MnTa2O7 (P21) / ML-r2SCAN+U / net magnetization: 0.004 T
Ir3Sn6Ni2Ta6 (P2/m, No. 10) / ML-DFT (r2SCAN) / ε′(633 nm): 6.7
Mg2F7 (C2/c, No. 15) / ML-r2SCAN+U+rVV10 shifted to the HSE06 gap / long-wavelength birefringence: 0.53
ScCuS2 (Cc, No. 9) / ML-DFT (r2SCAN) / effective d33 along the optimum direction: 5.0 pC/N
Tl3BiLu2Te6 (C2/m) / ML-r2SCAN+rVV10 / spacing of the two lowest CBs: 0.40 eV
C16H12Cl2CdN8 (P-1, No. 2) / ML-r2SCAN+rVV10 and HSE06 / normal-incidence reflectivity from ε∞: 0.073
Ti2SrCs2O6 (I4/mmm, No. 139) / ML-r2SCAN shifted to the HSE06 gap / n(0): 2.00
La3Ni4Ga4 (I4/mmm) / ML-DFT (r2SCAN) / interband ε2 at 3 eV: 11.7